ML estimates for materials that may not exist (not calculations):

compound  symmetry  method  result
CaCdAsI  R-3m  ML-r2SCAN+rVV10  effective hole mass 0.89 mₑ
Sr4Sb2Se  Pbam  ML-HSE06 with spin-orbit coupling where it matters, averaged at 300 K, over all directions  average hole effective mass (HSE06) 0.58 mₑ
AgInSnTe4  I-4  ML-r2SCAN+rVV10  effective hole mass 0.49 mₑ
PbC4NH5S2  P-1  ML-r2SCAN meta-GGA  effective hole mass 1.46 mₑ